Estimates, from a fitted model

compound | ML-estimated elastic modulus [GPa]
ordered ZrSi0.5Sn0.5, 170
La3Cu intermetallic, 32
rubidium dysprosium silver selenide RbDy2AgSe4, 61
zinc vanadium oxide Zn7V2O12, 100
lanthanum terbium bismuth oxide LaTb2BiO7, 180
Zn3Ni6BH21, 80
lithium cobalt nitride LiCo3N, 200
dysprosium niobium tantalum oxide Dy3Nb0.83Ta0.17O7, 200
VIn2 intermetallic, 110
Pt3Pd7 intermetallic, 160
copper silicide CuSi2, 140
Gd0.44Nb0.44Cu0.8Co6.32, 200
YbNbBi intermetallic, 80
Al6Ba3Nd4O27Sm6, 210
niobium vanadium carbide Nb0.27V0.73C, 480
CoRb2S2, 29